Estimated by a model fitted to DFT

Task: estimate the ML-predicted r2SCAN+rVV10 result for Pm-3m FeRh(110) on Fm-3m Pb(111).
Answer: work of separation 2.2 J/m²

Q: What does ML-predicted r2SCAN+rVV10 give for a film of hexagonal CoSn(0001) on orthorhombic BaCl2(001) (remark: this method failed a lab check: work of separation)?
A: The work of separation is 0.5 J/m².

Q: What does ML-predicted r2SCAN+rVV10 give for P6/mmm BaAg5(0001) on Fm-3m K2PtCl6(111) (remark: this method failed a lab check: work of separation)?
A: The work of separation is 1.2 J/m².

Task: estimate the ML-predicted r2SCAN+rVV10 result for a film of tetragonal ZnGeAs2(100) on orthorhombic AlInN2(100) [wurtzite (11-20)].
Answer: work of separation 1.5 J/m²

Q: What does ML-predicted r2SCAN+rVV10 give for a film of cubic Ni(111) on tetragonal Ba2SnO4(001) (remark: this method failed a lab check: work of separation)?
A: The work of separation is 0.6 J/m².

Task: estimate the ML-predicted r2SCAN+rVV10 result for a film of hexagonal NbSi2(10-10) on tetragonal ZnF2(110) (remark: this method failed a lab check: work of separation).
Answer: work of separation 1.5 J/m²

Task: estimate the ML-predicted r2SCAN+rVV10 result for a film of cubic NdPt2(110) on cubic BaMoO3(110).
Answer: work of separation 2.2 J/m²

Q: What does ML-predicted r2SCAN+rVV10 give for Fm-3m YSb(100) on Fm-3m MgO(100) (remark: this method failed a lab check: work of separation)?
A: The work of separation is 0.6 J/m².

Q: What does ML-predicted r2SCAN+rVV10 give for a film of cubic InTe(110) on orthorhombic YAlO3(100) (remark: this method failed a lab check: work of separation)?
A: The work of separation is 0.7 J/m².

Task: estimate the ML-predicted r2SCAN+rVV10 result for a film of rhombohedral GeTe(11-20) on trigonal Mg3Nb6O11(01-12).
Answer: work of separation 1.4 J/m²

Task: estimate the ML-predicted r2SCAN+rVV10 result for P42/mnm V8N(110) on Pbca PdSe2(001) (remark: this method failed a lab check: work of separation).
Answer: work of separation 3.6 J/m²

Q: What does ML-predicted r2SCAN+rVV10 give for a film of cubic InTe(111) on tetragonal Mo2B(001)?
A: The work of separation is 2.6 J/m².

Task: estimate the ML-predicted r2SCAN+rVV10 result for a film of cubic Li(100) on rhombohedral NaInS2(10-14) (remark: this method failed a lab check: work of separation).
Answer: work of separation 1.4 J/m²

Q: What does ML-predicted r2SCAN+rVV10 give for a film of cubic LaMg3(111) on tetragonal TaNi2(001)?
A: The work of separation is 3.3 J/m².

Q: What does ML-predicted r2SCAN+rVV10 give for P4/nmm ZrS(001) on Fd-3m LiGa(111)?
A: The work of separation is 0.8 J/m².

Task: estimate the ML-predicted r2SCAN+rVV10 result for Pm-3m PrB6(111) on P63mc ZnO(0001)B (remark: this method failed a lab check: work of separation).
Answer: work of separation 2 J/m²

Task: estimate the ML-predicted r2SCAN+rVV10 result for a film of cubic YPt3(100) on tetragonal VNi3(001).
Answer: work of separation 5.5 J/m²

Q: What does ML-predicted r2SCAN+rVV10 give for P-3m1 Ag2F(10-10) on Fm-3m MgO(100) (remark: this method failed a lab check: work of separation)?
A: The work of separation is 1.3 J/m².

Q: What does ML-predicted r2SCAN+rVV10 give for Fm-3m Co2MnSi(111) on Pnma BaI2(001) (remark: this method failed a lab check: work of separation)?
A: The work of separation is 0.9 J/m².

Q: What does ML-predicted r2SCAN+rVV10 give for a film of cubic Ir2P(110) on orthorhombic Nb2B3(010)?
A: The work of separation is 4.5 J/m².

Q: What does ML-predicted r2SCAN+rVV10 give for a film of tetragonal TeO2(100) on cubic PbTe(111)?
A: The work of separation is 0.8 J/m².

Task: estimate the ML-predicted r2SCAN+rVV10 result for a film of orthorhombic V3B4(001) on tetragonal InGaAs2(001) [zincblende (100)] (remark: this method failed a lab check: work of separation).
Answer: work of separation 2.6 J/m²

Q: What does ML-predicted r2SCAN+rVV10 give for Ni(111) in contact with KCl(110) (remark: this method failed a lab check: a work of adhesion's change between two substrates)?
A: The work of separation is 0.6 J/m².

Task: estimate the ML-predicted r2SCAN+rVV10 result for Cmcm CaAg(010) on I41/amd YSi2(103).
Answer: work of separation 1.4 J/m²